# Values estimated by a neural network for real and hypothetical materials

Task: estimate the ML-DFT-r2SCAN result for Tc2N (space group P6_3/mmc).
Answer: bulk modulus B0 358 GPa

Task: estimate the ML-r2SCAN+rVV10 with HSE06 band edges result for the Cu3Au (111)/diamond-structured C (001) interface.
Answer: electron barrier height 4.4 eV

Task: estimate the ML-r2SCAN+rVV10 with HSE06 band edges result for the Zn (0001)/NaCl (110) interface.
Answer: electron barrier height 2.8 eV

Task: estimate the ML-DFT-r2SCAN result for AgAlTe2 (space group C2).
Answer: G 17 GPa

Q: What does ML-DFT-r2SCAN give for YIrOS2 (space group C2/m) (remark: without LO-TO splitting)?
A: The highest-frequency Γ mode without LO–TO splitting is 569 cm-1.

Task: estimate the ML model of a dielectric-dependent hybrid + spin-orbit coupling result for β-Al1.25In0.5Ga0.25O3/β-Al0.25In0.25Ga1.5O3, strained to β-Ga2O3 (010) (remark: this method failed a lab check).
Answer: conduction band offset ΔEc (positive if lower in β-Al1.25In0.5Ga0.25O3) -0.4 eV

Task: estimate the ML model of a dielectric-dependent hybrid + spin-orbit coupling result for PbTiO3/LaAl0.25Lu0.75O3, strained to NaTaO3 (001) (remark: this method failed a lab check).
Answer: valence band offset ΔEv (positive if lower in LaAl0.25Lu0.75O3) 0.6 eV

Q: What does ML-DFT-r2SCAN give for a (10-11) slab of MgHf2Rh4Si (space group R-3m)?
A: The work function φ is 3.9 eV.

Q: What does ML-r2SCANh give for MgZnNI (space group Pnma)?
A: The εs is 12.

Task: estimate the ML-r2SCAN+rVV10 result for C5H16Cl2InO9P2 (space group P-1).
Answer: effective mass of a hole (m*h) 17 m₀

Q: What does ML-DFT-HSE06 give for K2La2US6 (space group C2/m)?
A: The estimated band gap Eg is 2.8 eV.

Task: estimate the ML-GW (G0W0 from r2SCAN) result for GdPaSn2V8O28 (space group P-1).
Answer: estimated band gap Eg 4.9 eV

Task: estimate the ML-r2SCAN+rVV10 result for a (1-21) slab of In3AsS6 (space group P-1).
Answer: E_vac − E_VBM 6.1 eV

Q: What does ML-DFT-r2SCAN give for amorphous Sb93Ta7 oxide (remark: a learned potential made the glass)?
A: The estimated E_gap (incl. tail states) is 2.4 eV.

Task: estimate the ML-DFT-HSE06 result for amorphous Si63Rh37 oxynitride with 7% N (remark: a learned potential made the glass).
Answer: estimated E_gap (incl. tail states) 3.8 eV

Task: estimate the ML model of a learned potential result for amorphous 96GeO2·4TiO2.
Answer: volumetric mass density 3.1 g/cc

Q: What does ML-DD-r2SCANH with spin-orbit coupling give for C10H14O5 (space group P-1)?
A: The estimated band gap Eg is 7.1 eV.

Task: estimate the ML-DFT-r2SCAN result for Fr3GdF6 (space group C2/m).
Answer: estimated band gap Eg 5.5 eV

Task: estimate the ML-DFT-r2SCAN result for a (20-21) slab of YHg2 (space group P6_3/mmc).
Answer: E_surf 0.9 J m⁻²

Q: What does ML-r2SCAN+rVV10 give for amorphous 88TeO2·12ZrO2 (remark: a learned potential made the glass)?
A: The energy of formation ΔEf is -1.4 eV per atom.

Task: estimate the ML-r2SCAN+rVV10 result for N16H14Se2 (space group P-1).
Answer: estimated band gap Eg 3.5 eV

Task: estimate the ML-r2SCAN with HSE06 band edges result for Sn on the Rb site in RbSnPS4 (space group P2_1/m) (remark: further charges may be stable).
Answer: trap level Et − Ev (+1/0) 1.6 eV

Task: estimate the ML-r2SCAN+rVV10 result for the (100) surface of Sr12Mg7HgAs8Se8 (space group Pnnm).
Answer: E_vac − E_VBM 3.8 eV

Q: What does ML-RPBE give for a (010) slab of GaBiTe3 (space group Cmc2_1)?
A: The hydrogen adsorption energy calculated with the RPBE functional is 1.3 eV.